Approximate values: calculated results with some random noise added.

Turning to Cd/GaN(000-1) (remark: this method failed its lab check), the approximate r2SCAN with HSE06 band edges p-type barrier height amounts to about 1.3 eV.
The short answer is that the approximate HSE06 hybrid DFT E_bind (energy cost of separating the pair) for neutral defects for titanium substituting for hafnium neighboring zirconium substituting for hafnium (TiHf–ZrHf) in ferroelectric orthorhombic hafnium dioxide is about -0.19 eV.
If you need the energy of segregation per defect for a Σ = 3 (112) boundary in molybdenum with the atom at its spacious site removed (2-fold cell), approximate LDA (Quantum ESPRESSO, on a learned potential's structure) gives -0.5 eV.
For the ΔE_seg (bulk reference) of substitutional P on Si site 1 (1 Ge and 3 Si neighbours) in plane 3 of the a-Ti0.50(Si,Ge)0.50/Si0.5Ge0.5 contact (wide sample 10), approximate HSE06 (VASP, unrelaxed) yields -0.98 eV.
Estimated interface segregation energy with respect to a bulk-like site in In0.5Ga0.5As for P substituting for As at the In0.5Al0.5As/In0.5Ga0.5As(001) heterointerface (1.44×10¹⁴ cm⁻²) (approximate HSE06 hybrid DFT): about -0.02 eV.
The value we adopt for the approximate r2SCAN+rVV10 with HSE06 band edges n-type barrier height of P4/mmm FePt(001) on P4/nmm LaCuOS(001) (remark: this method failed a lab check: a barrier's change between two metals on one substrate) is 1.53 eV.
Applied to indium substituting for gallium neighboring lithium at an interstitial site (In_{Ga}–Li_{i}) in ZB gallium(III) arsenide, approximate HSE06 hybrid DFT gives the E_bind (energy cost of separating the pair) for neutral defects as about 0.06 eV.
Note that the approximate r2SCAN meta-GGA energy barrier for migration within the (1 0 0) plane for F migration by the interstitial mechanism in ZrO2 (P21/c, monoclinic, charge -1) (remark: The lowest form's or the saddle's largest moves, in the smaller cell and then in HSE06, add up to over 0.8 Å, so HSE06's value is less sure) is 1.15 eV.
According to approximate r2SCAN meta-GGA, the E_mig for 3D diffusion for Cr migration by the interstitial mechanism in Si (Fd-3m, diamond-cubic, charge +1, unpaired electrons: 5) equals 0.84 eV.
In the case of tantalum hopping between interstitial positions in zinc(II) sulfide (F-43m, zinc-blende, q = +4, unpaired electrons: 1) (remark: In r2SCAN a form with the displaced host atom further from the guest, or the host further rearranged, lies up to 0.2 eV below the lowest compact form), the E_mig for 3D diffusion from approximate r2SCAN meta-GGA is 0.8 eV.
